Machine-learning estimates, not calculations

Ti5Al2C3(0001)/aluminum nitride (11-20) junction by estimated r2SCAN+rVV10 (remark: this method failed a lab check: work of separation) => work of separation 2.9 J m⁻²
P-62m Pd2Ge(10-10) on P-6m2 MoP(0001) by estimated r2SCAN+rVV10 => work of separation 4 J m⁻²
LaMg2(100)/cubic hafnium oxide (111) junction by estimated r2SCAN+rVV10 (remark: this method failed a lab check: work of separation) => work of separation 1.3 J m⁻²
thulium oxyiodide (001)/Cu2CdSiS4(010) junction by estimated r2SCAN+rVV10 => work of separation 0.2 J m⁻²
vanadium dihydride (111)/Ru7B3(0001) junction by estimated r2SCAN+rVV10 => work of separation 3.8 J m⁻²
ditantalum boride (001)/strontium stannate (010) junction by estimated r2SCAN+rVV10 (remark: this method failed a lab check: work of separation) => work of separation 4.1 J m⁻²
calcium manganite (010)/beryllium selenide (100) junction by estimated r2SCAN+rVV10 => work of separation 2.1 J m⁻²
SrSi6N8(100)/RbLaSe2(10-14) junction by estimated r2SCAN+rVV10 => work of separation 1.6 J m⁻²
cobalt monosilicide (100)/cadmium silicon arsenide (101) junction by estimated r2SCAN+rVV10 (remark: this method failed a lab check: work of separation) => work of separation 1.2 J m⁻²
platinum(100)/silver aluminum telluride (103) junction by estimated r2SCAN+rVV10 (remark: this method failed a lab check: work of separation) => work of separation 3.1 J m⁻²
molybdenum disilicide (110)/BaMg2P2(0001) junction by estimated r2SCAN+rVV10 (remark: this method failed a lab check: work of separation) => work of separation 1.7 J m⁻²
Nb2Se(100)/thulium(0001) junction by estimated r2SCAN+rVV10 => work of separation 2.6 J m⁻²